# A fitted model's guesses

Rb8Re3HgCl17F5 (C2) | ML-hybrid DFT (HSE06) | estimated bandgap 2.72 eV
Zn$_3$Fe$_2$GeS$_8$ (Pc, #7) | ML-hybrid DFT (HSE06) | estimated bandgap 2.30 eV
CsNaHfTe$_3$ (Cmcm, #63) | ML-hybrid DFT (HSE06) | estimated bandgap 1.13 eV
Ra$_2$ZnAs$_2$ (Pbcm, #57) | ML-hybrid DFT (HSE06) | estimated bandgap 1.03 eV
AgBi$_2$IrO$_8$ (Cmmm, #65) | ML-hybrid DFT (HSE06) | estimated bandgap 0.00 eV
Ca$_5$La$_4$Gd$_6$Te$_{20}$ (P$\bar{1}$, #2) | ML-GW (G0W0 from r2SCAN) | estimated bandgap 2.07 eV
Zr$_7$TcO$_{16}$ (P1, #1) | ML-hybrid DFT (HSE06) | estimated bandgap 3.46 eV
C$_{11}$H$_{21}$NO$_4$ (P2$_1$, #4) | ML-hybrid DFT (HSE06) | estimated bandgap 6.52 eV